These calculated values have been blurred a little, so none is exact

HfZrO4 (Pc), complex of a Mg atom occupying a Hf site and a Ta_Hf substitution, an ordered alloy / approximate HSE06 / (-1/-2) level measured from the valence band maximum: 5.23 eV
wurtzite GaN, Sc-on-Ga substitution and P on the N sublattice side by side / approximate HSE06 / thermodynamic charge transition level (+1/0) from the valence band: -0.42 eV
beta-Si3N4, C_Si substitution next to a vacancy on the N site / approximate HSE06 (remark: C_Si–v_N can rearrange into a lower defect) / +3/+1 thermodynamic level (from VBM): 0.16 eV
zinc-blende SiGe, carbon in place of one silicon atom paired with a vacancy on the silicon site, an ordered alloy / approximate HSE06 (remark: C_Si–v_Si(+2) can rearrange into a lower defect; C_Si–v_Si can rearrange into a lower defect; at or just beyond a band edge in HSE06) / thermodynamic charge transition level (+2/+1) from the valence band: -0.56 eV
polar orthorhombic HfO2, Sr occupying one Hf site with the O vacancy as its nearest neighbour / approximate HSE06 / 0/-1 charge-state transition energy above the VBM: 4.35 eV
m-ZrO2, C at a site normally held by O with substitutional Cl on the O site as its nearest neighbour / approximate HSE06 (remark: the host may rearrange around C_O–Cl_O(+7); C_O–Cl_O(+7) may not be converged; a level of C_O–Cl_O may be missing) / (+7/+4) level measured from the valence band maximum: 2.51 eV
ZrSiO4 (I41/amd), complex of F occupying one O site and the F-on-O substitution at nearest-neighbour separation / approximate HSE06 (remark: F_O–F_O(0) has rearranged away from the named sites; the host may rearrange around F_O–F_O(0)) / (+2/0) level measured from the valence band maximum: 4.73 eV
α-quartz SiO2, N-on-O substitution and Mg at a site normally held by Si side by side / approximate HSE06 (remark: Mg_Si–N_O can rearrange into a lower defect) / ε(+2/+1) referenced to the valence band edge: 2.33 eV
rhombohedral LaAlO3 (R-3c), Ca-on-La substitution adjacent to the N-on-O substitution / approximate HSE06 (remark: the host may rearrange around Ca_La–N_O(+1)) / +1/-1 thermodynamic level (from VBM): 1.76 eV
orthorhombic Si2N2O, vacancy left by a missing Si atom as a nearest neighbour of the V_O defect / approximate HSE06 (remark: v_O–v_Si(-3) may not be converged) / transition level above valence band (-2/-3): 4.18 eV
bixbyite In2O3, C-on-O substitution and one Ge atom in place of a host In atom side by side / approximate HSE06 (remark: the host may rearrange around C_O–Ge_In(+7); C_O–Ge_In(+7) may not be converged; the host may rearrange around C_O–Ge_In(+5); C_O–Ge_In(+5) may not be converged) / transition level for +7/+5 relative to the VBM: 1.15 eV
2H-WSe2, N on Se's site next to a vacancy of W / approximate HSE06 (remark: N_Se–v_W(0) is lower with its parts further apart; at or just beyond a band edge in HSE06) / position of the +1/0 level above the VBM: -0.12 eV
wurtzite ZnO, vacancy on the Zn site beside Sn substituting for Zn / approximate HSE06 / E(+2/+1) − E_VBM: 0.3 eV
β-Ga2O3, nearest-neighbor pair of a V_Ga vacancy and Mg in place of one Ga atom / approximate HSE06 (remark: Mg_Ga–v_Ga(-3) may not be converged; Mg_Ga–v_Ga(-4) may not be converged; Mg_Ga–v_Ga can rearrange into a lower defect) / -3/-4 level relative to the VBM: 2.9 eV
crystalline InGaZnO4, with Ga and Zn ordered in rows, nearest-neighbour configuration of a vacant In site and a single Si atom replacing Ga / approximate HSE06 (remark: Si_Ga–v_In can rearrange into a lower defect) / -1/-2 ionization level above the VBM: 1.95 eV
bixbyite Y2O3, nearest-neighbor pair of a missing O atom and N at an O site / approximate HSE06 / ε(+4/+2) referenced to the valence band edge: 1.86 eV
wurtzite BeO, complex of substitutional B on the Be sublattice and a V_Be vacancy / approximate HSE06 (remark: some electrons of B_Be–v_Be(-5) may be the host's own; B_Be–v_Be(-5) may not be converged) / E(-3/-5) − E_VBM: 8.9 eV
periclase (MgO), nearest-neighbor pair of Ga replacing a Mg atom and a Ga_Mg substitution / approximate HSE06 / ε(0/-2) − E_V: 6 eV
hexagonal GeO2, Hf on Ge's site next to a vacancy of Ge / approximate HSE06 / (0/-1) level measured from the valence band maximum: 2.63 eV
3C-SiC, nearest-neighbour pair of substitutional P on the Si site and a single Si vacancy / approximate HSE06 (remark: P_Si–v_Si can rearrange into a lower defect) / transition level above valence band (0/-1): 1.88 eV
C-type Sc2O3, V_Sc-H_i complex / approximate HSE06 / transition level above valence band (-2/-4): 4.97 eV
2H-AlN, 1NN complex of Ca substituting for Al with the Mg-on-Al substitution / approximate HSE06 / 0/-1 charge-state transition energy above the VBM: 0.92 eV
zinc-blende InP (F-43m), 1NN complex of C substituting for P with substitutional Cd on the In site / approximate HSE06 (remark: C_P–Cd_In(+2) can rearrange into a lower defect; the host may rearrange around C_P–Cd_In(+2); C_P–Cd_In can rearrange into a lower defect) / +2/-1 thermodynamic level (from VBM): 0.4 eV
α-Al2O3, Ca_Al-Y_Al pair / approximate HSE06 / transition level above valence band (+2/+1): 0.01 eV